| Crystal | Symmetry | Method | Remark | Estimated energy band gap [eV] |
|---|---|---|---|---|
| hexagonal Ga2Si4S9 | P6_3/m | ML-HSE06 | - | 2.77 |
| trigonal Nb2CTeS | P3m1 | ML-HSE06 | - | 0.00 |
| orthorhombic potassium tetrachloroplumbate(II) (K2PbCl4) | Pbam | ML-HSE06 | - | 4.48 |
| LiLuSi2Te3S3 | Cc | ML-HSE06 | - | 2.45 |
| CsV7Ir2W2O23 | Pc | ML-HSE06 | - | 1.52 |
| Sn3Sb4 | P-43m | an ML model of an optimally tuned hybrid with spin-orbit coupling | - | 0.33 |
| monoclinic Ra2Na4CaCd2Sn2O11 | P2/m | ML-HSE06 | - | 3.03 |
| tetragonal ZnGa2SnP4 | I-42m | ML-HSE06 | - | 1.96 |
| rhombohedral Co2GaRh3S8 | R-3m | ML-HSE06 | - | 1.52 |
| trigonal Ca4Cd2As2Se3 | P-3m1 | ML-HSE06 | - | 1.64 |
| monoclinic RbKNaInF6 | P2_1 | ML-HSEsol | - | 7.65 |
| ZrP2Te | P212121 | ML-HSE06 | - | 0.22 |
| GeSe | C2/m | ML-HSE06 | - | 0.45 |
| monoclinic Sb5Ru2O12 | C2/m | ML-HSE06 | - | 0.68 |
| monoclinic LaAs12H12 | Pc | ML-HSE06 | - | 1.82 |
| RbScNiCl6 | P312 | ML-HSE06 | - | 4.66 |
| orthorhombic ErHfTaO6 | Pbcn | ML-HSE06 | 4f levels left out | 5.99 |
| K3AcBi2S6 | C2/m | ML-HSE06 | - | 3.08 |
| Cr2GeO4 | Fd-3m | ML-G0W0 with spin-orbit coupling | - | 2.69 |
| orthorhombic LaLu2Te3Rh3O18 | P222_1 | ML-DD-r2SCANH with spin-orbit coupling | - | 3.17 |
| monoclinic Rb3ZnBiOF6 | C2/c | ML-HSE06 | - | 4.77 |
| PrLuSe3 | Cmcm | ML-HSE06 | 4f levels left out | 1.01 |
| triclinic Tl2MgCl6 | P-1 | ML-HSE06 | - | 2.89 |
| orthorhombic K2SrCaGa4F18 | Pca2_1 | ML-GW (G₀W₀@r2SCAN) | - | 10.64 |